Estimates, from a fitted model

# ML-estimated work function Φ [eV]; ML-estimated volume per atom [Å³]; ML-estimated Debye temperature [K]; ML-estimated thermal conductivity [W/(m K)]; ML-estimated bulk modulus B [GPa]
AgAlSiSe3.85Te0.15 | 5.4, 24.3, 220, 0.65, 41
H8AuC2BrN4O2 | 5.4, 11.23, 210, 1.2, 15
Zn0.78Sn1.22N2 | 4.7, 13.59, 430, 20, 130
NiIn2 | 4.4, 18.86, 270, 100, 90
La0.35Sr0.65MgO3 | 4.4, 12.31, 500, 2.4, 120
NdTa6 | 3.4, 20.0, 220, 13, 140
PtTe1.95Se0.05 | 4.7, 24.4, 200, 14, 61
GeSb2S4 | 5.4, 24.2, 220, 1.0, 27
CeVP3 | 4.1, 17.73, 380, 3.4, 110
Ge0.94Sb0.06 | 4.8, 22.9, 320, 9, 67
Ta3.85Nb0.15Ni2O | 4.2, 14.01, 310, 6.9, 250
Fe(CeTe2)2 | 4.2, 29.9, 190, 1.0, 46
BaNi6 | 3.4, 14.47, 330, 25, 110
NaGeAsSe4 | 5.0, 26.7, 170, 0.9, 19
ZrS0.3Se1.7 | 5.3, 24.7, 220, 4.4, 37